Calculated results with some random noise added

m-HfO2, first-neighbour pair formed by W occupying one Hf site and one Sr atom in place of a host Hf atom by approximate HSE06 => energy lowering upon pairing, Sr_Hf(-2) + W_Hf(+2) → Sr_Hf–W_Hf(0) 1.08 eV
β-Ga2O3, Hf on Ga's site next to S on O's site by approximate HSE06 => reaction energy gain for Hf_Ga(+1) + S_O(0) → Hf_Ga–S_O(+1) -1.08 eV